tetragonal CuPd in P4/mmm; ML-r²SCAN; rms Fermi velocity 6.57 ×10⁵ m/s